# Learned estimates of DFT results for known or invented materials

amorphous Ga–Si–Te–S (22 at.% Ga, 22 at.% Si, 14 at.% Te and 42 at.% S) by ML-DFT-HSE06 (remark: a learned potential made the glass) => predicted bandgap without tail states 2.44 eV